Estimates, from a fitted model

For each compound: ML-estimated bulk modulus [GPa]; ML-estimated highest phonon frequency [meV]; ML-estimated volume per atom [Å³]
Ti(NiO2)2 184, 92, 10.27
VHO2 131, 230, 8.69
PtH (platinum hydride) 215, 92, 8.83
Fe(InO2)2 164, 80, 12.61
Zr2NO 212, 65, 12.12
intermetallic Er3Ta8In27Mo10 118, 32, 20.2
Cu2BiO5 (copper bismuth oxide) 102, 81, 11.74
K2IrO3 (potassium iridium oxide) 58, 78, 16.15
Mn1.8In1.2O4 168, 79, 12.10
AlSi (aluminum silicide) 83, 51, 18.38
SrAgF3 (strontium silver fluoride) 63, 48, 16.02
Cr15Ga2S19 (chromium gallium sulfide) 75, 48, 17.09
Ga6P (gallium phosphide) 59, 41, 20.3
NaBe4(BN2)3 112, 210, 9.46
monoclinic CeGe2O6 (C2/m) 135, 100, 12.42
tetragonal Y0.03Sr0.97Co1.96P2 (yttrium strontium cobalt phosphide) (I4/mmm) 82, 46, 16.72